Properties predicted by machine learning for known or invented materials (not calculations):

- orthorhombic Ni4GeSi [#62]: ML-DFT (r2SCAN) shear modulus G 63 GPa
- tetragonal PdCoLiO4 [#91]: ML-DFT (r2SCAN) shear modulus G 67 GPa